Surrogate-model predictions

Crystal, Method, Remark, Work of separation [J/m²]
C2/m BiSe2(10-1) on Pnma LaAsTe(101), ML-r2SCAN+rVV10, -, 1.34
Fm-3m SrO(100) on Pm-3m Na3OCl(100), ML-r2SCAN+rVV10, -, 0.58
Sb₂Te(0001) (P3̄m1)/Sn(101) (I4₁/amd) stack, ML-r2SCAN+rVV10, -, 0.55
Im-3m Nb(110) on R-3c RhF3(01-12), ML-r2SCAN+rVV10, this method failed a lab check: work of separation, 3.41
TaB(001) (Cmcm)/GaPO₄(0001) (P3₁21) stack, ML-r2SCAN+rVV10, this method failed a lab check: work of separation, 2.76
Cmcm TaB(010) on Pnma CoB(001), ML-r2SCAN+rVV10, -, 5.59
Au(110) (Fm3̄m)/Ba₃V₂O₈(0001) (R3̄m) stack, ML-r2SCAN+rVV10, this method failed a lab check: work of separation, 0.52
Ni₃Sn₄(100) (C2/m)/NdB₆(111) (Pm3̄m) stack, ML-r2SCAN+rVV10, -, 2.06
Ni₂B(110) (I4/mcm)/RuAl(111) (Pm3̄m) stack, ML-r2SCAN+rVV10, -, 5.76
FeCo(110) (Pm3̄m)/Ba₂ZnN₂(101) (I4/mmm) stack, ML-r2SCAN+rVV10, this method failed a lab check: work of separation, 0.75
Co₂MnGa(110) (Fm3̄m)/Ho(0001) (P6₃/mmc) stack, ML-r2SCAN+rVV10, -, 3.41
Mo₂N(001) (I4₁/amd)/Al(100) (Fm3̄m) stack, ML-r2SCAN+rVV10, -, 2.77
Pd₃B(001) (Pnma)/Pb₂O₃(100) (P2₁/c) stack, ML-r2SCAN+rVV10, this method failed a lab check: work of separation, 1.42
TaN(101̄1) (P6̄2m)/Mo₂C(101) (Pbcn) stack, ML-r2SCAN+rVV10, -, 3.67
AgGaS₂(101) (I4̄2d)/GeTe(100) (Fm3̄m) stack, ML-r2SCAN+rVV10, -, 0.51
ZrSi₂(010) (Cmcm)/AlTi₄N₃(0001) (P6₃/mmc) stack, ML-r2SCAN+rVV10, -, 5.4
TmTl(111) (Pm3̄m)/La₂O₃(0001) (P3̄m1) stack, ML-r2SCAN+rVV10, this method failed a lab check: work of separation, 1.44
Y₂Ge₂O₇(001) (P4₃2₁2)/4H SiC(101̄0) stack, ML-r2SCAN+rVV10, -, 2.25
RuAl(100) (Pm3̄m)/Cu₂CdGeTe₄(001) (I4̄2m) stack, ML-r2SCAN+rVV10, this method failed a lab check: work of separation, 3.26
Hf₂Si(211) (I4/mcm)/Cu(100) (Fm3̄m) stack, ML-r2SCAN+rVV10, -, 3.56
Bi(0001) (R3̄m)/MgBe₂N₂(0001) (P3̄m1) stack, ML-r2SCAN+rVV10, this method failed a lab check: work of separation, 0.35
I4/mcm Ta2Si(101) on I-42d AgAlTe2(101), ML-r2SCAN+rVV10, this method failed a lab check: work of separation, 1.76
RbErO₂(101̄4) (R3̄m)/CuGaSe₂(101) (I4̄2d) stack, ML-r2SCAN+rVV10, -, 0.65
Ti₃SiC₂(101̄2) (P6₃/mmc)/V(100) (Im3̄m) stack, ML-r2SCAN+rVV10, -, 4.6
Fm-3m CaF2(111) on P42/mnm FeF2(001), ML-r2SCAN+rVV10, -, 0.91
P63/mmc Ta2AlC(0001) on I-4 Cu2ZnSnSe4(100), ML-r2SCAN+rVV10, this method failed a lab check: work of separation, 3.03
Ce(111) on WSi2(101) (molybdenum disilicide structure), ML-r2SCAN+rVV10, "this method has passed no lab check, and failed one on pairs that react", 3.25
YbPd(110) (Pm3̄m)/TaON(100) (P2₁/c) stack, ML-r2SCAN+rVV10, this method failed a lab check: work of separation, 1.99
P6/mmm ScB2(11-20) on Cmcm BaZnOS(010), ML-r2SCAN+rVV10, this method failed a lab check: work of separation, 0.87
Ni₃Se₂(101̄1) (R32)/CrO₂(110) (P4₂/mnm) stack, ML-r2SCAN+rVV10, -, 1
P4/mmm PdHg(101) on F-43m TiPtGe(100), ML-r2SCAN+rVV10, this method failed a lab check: work of separation, 2.45
C(0001) (P6₃/mmc)/ZnTe(110) (F4̄3m) stack, ML-r2SCAN+rVV10, this method failed a lab check: work of separation, 0.24